Machine-learning estimates, not calculations

## ruthenium aluminide (110)/Ti-terminated Ti2AlN(0001)
ML-estimated r2SCAN+rVV10 results
remark: this method has passed no lab check, and failed one on pairs that react
separation work: 5.39 J m⁻²

## I4/mmm TaNi2(001) on Fm-3m YP(100)
ML-estimated r2SCAN+rVV10 results
ideal work of separation (W_sep): 2.47 J m⁻²

## film of Mn5Si3-type Y5Si3(10-10) on hexagonal zirconium(0001)
ML-estimated r2SCAN+rVV10 results
ideal work of separation (W_sep): 3.02 J m⁻²

## film of hexagonal Ti2GaC(10-10) on cubic lead selenide (110)
ML-estimated r2SCAN+rVV10 results
remark: this method failed a lab check: work of separation
ideal work of separation (W_sep): 1.16 J m⁻²

## Pnma GeSe(001) on F-43m GaSb(110)
ML-estimated r2SCAN+rVV10 results
ideal work of separation (W_sep): 0.42 J m⁻²

## Fm-3m GeTe(111) on P-3m1 SrMg2Bi2(0001)
ML-estimated r2SCAN+rVV10 results
ideal work of separation (W_sep): 0.54 J m⁻²

## Pm-3m ThRh3(110) on P4/mmm MnPt(001)
ML-estimated r2SCAN+rVV10 results
ideal work of separation (W_sep): 4.65 J m⁻²

## film of AlB2-type ytterbium disilicide (10-11) on orthorhombic zinc chloride (100)
ML-estimated r2SCAN+rVV10 results
remark: this method failed a lab check: work of separation
ideal work of separation (W_sep): 0.99 J m⁻²